1. SrAs3 (Pm-3m, No. 221), arsenic–strontium anti-site defect pair, charge: 0: ML-r2SCAN+rVV10 energy to exchange two nearby atoms 2.25 eV
2. IrMn3 (Pm-3n, No. 223), iridium–manganese anti-site defect pair, charge: 0: ML-r²SCAN energy to exchange two nearby atoms 0.79 eV
3. NbVN2 (P4/mmm, No. 123), niobium–vanadium anti-site defect pair, charge: 0: ML-r²SCAN energy to exchange two nearby atoms 0.14 eV
4. Cr6ScSi6 (Amm2, No. 38), chromium–silicon anti-site defect pair, charge: 0: ML-r²SCAN energy to exchange two nearby atoms 2.00 eV